Estimates for ideal, clean interfaces

| formula | theory | remark | work of separation [J/m²] |
|---|---|---|---|
| Ga4GeO8(001) on a Cu3TaTe4(100) substrate | estimated r²SCAN+rVV10 | - | 0.65 |
| film of Ta(110) on ZrSi(111) | estimated r²SCAN+rVV10 | this method has passed no lab check, and failed one on pairs that react | 4.03 |
| Pnnm Pd2B(110) on Cmcm TlI(001) | estimated r²SCAN+rVV10 | this method failed a lab check: work of separation | 0.99 |
| Li2CeP2(0001) on a BeSe(110) substrate | estimated r²SCAN+rVV10 | - | 0.4 |
| Ir(111) on a Bi(01-12) substrate | estimated r²SCAN+rVV10 | - | 2.68 |
| film of Ni(001) on GaN(10−10) | estimated r²SCAN+rVV10 | this method failed its lab check | 2.84 |
| fcc Co(110) on a bcc W(100) substrate | estimated r²SCAN+rVV10 | - | 4.62 |
| VN(100) on a MgGeP2(101) substrate | estimated r²SCAN+rVV10 | this method failed a lab check: work of separation | 1.03 |
| film of Hf(0001) on W2B(101) | estimated r²SCAN+rVV10 | this method has passed no lab check, and failed one on pairs that react | 5.28 |
| WSi2(101) on a SrMg2Sb2(0001) substrate | estimated r²SCAN+rVV10 | this method failed a lab check: work of separation | 1.37 |
| ScS(100) on a ferroelectric orthorhombic HfO2(100) substrate | estimated r²SCAN+rVV10 | this method failed a lab check: work of separation | 1.73 |
| I4/mmm TiAl3(101) on P21/m MoTe2(001) | estimated r²SCAN+rVV10 | - | 1.14 |
| Si3Ge(112) [diamond structure (110)] on a CdTe(110) substrate | estimated r²SCAN+rVV10 | - | 0.99 |
| CoSi2(111) on a Pd3Te2(021) substrate | estimated r²SCAN+rVV10 | - | 2.44 |
| TiGa3(001) on an Al(100) substrate | estimated r²SCAN+rVV10 | - | 2.76 |
| CoSi2(110) on a Ba2ZrS4(001) substrate | estimated r²SCAN+rVV10 | this method failed a lab check: work of separation | 0.96 |
| AgBr(111) on a Ge(111) substrate | estimated r²SCAN+rVV10 | - | 0.83 |
| NbO(100) on a LaMg3(100) substrate | estimated r²SCAN+rVV10 | - | 2.05 |
| IrO2(110) on a BiOI(001) substrate | estimated r²SCAN+rVV10 | this method failed a lab check: work of separation | 0.57 |
| film of Zn(0001) on NaF(001) | estimated r²SCAN+rVV10 | this method failed a lab check: a work of adhesion's change between two substrates | 0.34 |
| HoRh(110) on a La2Pd2O5(100) substrate | estimated r²SCAN+rVV10 | this method failed a lab check: work of separation | 2.33 |
| Yb(111) on a V3Si(100) substrate | estimated r²SCAN+rVV10 | - | 2.43 |
| La2O2Se(0001) on a Sr4As2O(001) substrate | estimated r²SCAN+rVV10 | - | 0.7 |
| Pd4S(100) on a NiWO4(120) substrate | estimated r²SCAN+rVV10 | this method failed a lab check: work of separation | 1.31 |